Learned estimates of DFT results for known or invented materials (not calculations)

With ML-r2SCAN+rVV10, we obtain for amorphous Ca0.06Si0.26C0.61H0.07 (density 2.289 g/cm³) (remark: a learned potential made the glass) a Young's modulus of elasticity of 159 GPa.
With ML-r2SCAN+rVV10, we obtain for amorphous Ge0.95La0.05O1.98 (remark: a learned potential made the glass) a Young's modulus of elasticity of 47.0 GPa.
With ML-r2SCAN+rVV10, we obtain for amorphous Zn0.37Sn0.34W0.16Zr0.13O1.79 (remark: a learned potential made the glass) a Young's modulus of elasticity of 99 GPa.
With ML-r2SCAN+rVV10, we obtain for amorphous Al0.72B0.12Si0.09Ti0.07O1.58 (remark: a learned potential made the glass) a Young's modulus of elasticity of 133 GPa.
Calculations on amorphous Hf0.74Zr0.16Te0.1O2 with ML-r2SCAN+rVV10 (remark: a learned potential made the glass) yield a Young's modulus of elasticity of 133 GPa.
With ML-r2SCAN+rVV10, we obtain for amorphous Ga0.58Si0.22Ge0.2O1.71 (remark: a learned potential made the glass) a Young's modulus of elasticity of 81 GPa.
Calculations on amorphous La0.61Hf0.34Y0.05O1.67 with ML-r2SCAN+rVV10 (remark: a learned potential made the glass) yield a Young's modulus of elasticity of 96 GPa.
With ML-r2SCAN+rVV10, we obtain for amorphous hafnium magnesium aluminum oxynitride (Mg/(Hf+Mg+Al) = 0.28, Al/(Hf+Mg+Al) = 0.25, N/(N+O) = 0.5) (remark: a learned potential made the glass) a Young's modulus of elasticity of 155 GPa.
Calculations on amorphous Zr63Lu21La10Hf6 oxide with ML-r2SCAN+rVV10 (remark: a learned potential made the glass) yield a Young's modulus of elasticity of 127 GPa.
Calculations on amorphous Si65Ni35 oxide with ML-r2SCAN+rVV10 (remark: a learned potential made the glass) yield a Young's modulus of elasticity of 68 GPa.
With ML-r2SCAN+rVV10, we obtain for amorphous La73Al27 oxide (remark: a learned potential made the glass) a Young's modulus of elasticity of 84 GPa.
With ML-r2SCAN+rVV10, we obtain for amorphous B0.67Ta0.33O1.83 (remark: a learned potential made the glass) a Young's modulus of elasticity of 56 GPa.
With ML-r2SCAN+rVV10, we obtain for amorphous Si0.24As0.22P0.15Te0.39 (remark: a learned potential made the glass) a Young's modulus of elasticity of 22.9 GPa.
Calculations on amorphous Si-N-H (40 at.% N and 16 at.% H, balance Si, density 2.402 g/cm³) with ML-r2SCAN+rVV10 (remark: a learned potential made the glass) yield a Young's modulus of elasticity of 145 GPa.
With ML-r2SCAN+rVV10, we obtain for non-crystalline PbO–Ta2O5 (67.5 mol% PbO, 32.5 mol% Ta2O5) (remark: a learned potential made the glass) a Young's modulus of elasticity of 46.7 GPa.
Calculations on amorphous silicon titanium oxynitride (Ti/(Si+Ti) = 0.36, N/(N+O) = 0.37) with ML-r2SCAN+rVV10 (remark: a learned potential made the glass) yield a Young's modulus of elasticity of 128 GPa.
With ML-r2SCAN+rVV10, we obtain for amorphous Mo0.66Hf0.27H0.07 (density 2.571 g/cm³) (remark: a learned potential made the glass) a Young's modulus of elasticity of 158 GPa.
Calculations on amorphous Nb77La23 oxide with ML-r2SCAN+rVV10 (remark: a learned potential made the glass) yield a Young's modulus of elasticity of 70 GPa.
With ML-r2SCAN+rVV10, we obtain for amorphous Ge19S67Te14 (remark: a learned potential made the glass) a Young's modulus of elasticity of 13.4 GPa.
With ML-r2SCAN+rVV10, we obtain for amorphous Ge0.53Hf0.38Ta0.09O2.04 (remark: a learned potential made the glass) a Young's modulus of elasticity of 84 GPa.
With ML-r2SCAN+rVV10, we obtain for amorphous Hf0.32Ge0.15Se0.53 (remark: a learned potential made the glass) a Young's modulus of elasticity of 53 GPa.
With ML-r2SCAN+rVV10, we obtain for amorphous lutetium zirconium silicon oxynitride (Zr/(Lu+Zr+Si) = 0.16, Si/(Lu+Zr+Si) = 0.08, N/(N+O) = 0.52) (remark: a learned potential made the glass) a Young's modulus of elasticity of 127 GPa.
Calculations on amorphous Ta0.51La0.32Nb0.17O2.18 with ML-r2SCAN+rVV10 (remark: a learned potential made the glass) yield a Young's modulus of elasticity of 82 GPa.
With ML-r2SCAN+rVV10, we obtain for amorphous Al51Y40Hf9 oxide (remark: a learned potential made the glass) a Young's modulus of elasticity of 128 GPa.